ML-r2SCAN+rVV10 and r2SCAN predicts that RbTe (Cm, #8) has an energy-harvesting figure of merit FOM_max of 0.1 GPa.